Surrogate-model predictions

{"compound": "LaAlO3(01-12) (R-3c) covered by ZnSiAs2(100) (I-42d)", "method": "estimated r2SCAN+rVV10", "separation work [J/m²]": 1.22}
{"compound": "V(110) on a Si-terminated W5Si3(110) substrate", "method": "estimated r2SCAN+rVV10", "remark": "this method has passed no lab check, and failed one on pairs that react", "ideal work of separation (W_sep) [J/m²]": 4.77}
{"compound": "Cmcm HfGe2(021) on Fddd TiGe2(111)", "method": "estimated r2SCAN+rVV10", "separation work [J/m²]": 1.55}
{"compound": "Ba3SiO5(112) (I4/mcm) covered by GaSb(110) (F-43m)", "method": "estimated r2SCAN+rVV10", "separation work [J/m²]": 0.37}
{"compound": "Pnma HfSi(110) on P4/mmm Ca3BN3(110)", "method": "estimated r2SCAN+rVV10", "remark": "this method failed a lab check: work of separation", "separation work [J/m²]": 1.88}
{"compound": "P63/mmc NiAs(10-10) on I-43d Th3P4(110)", "method": "estimated r2SCAN+rVV10", "remark": "this method failed a lab check: work of separation", "separation work [J/m²]": 1.64}
{"compound": "CuZn(110) on a Ti2N(101) substrate", "method": "estimated r2SCAN+rVV10", "remark": "this method has passed no lab check, and failed one on pairs that react", "ideal work of separation (W_sep) [J/m²]": 2.7}
{"compound": "SrNb2O6(011) (P21/c) covered by PtSe2(0001) (P-3m1)", "method": "estimated r2SCAN+rVV10", "remark": "this method failed a lab check: work of separation", "separation work [J/m²]": 0.34}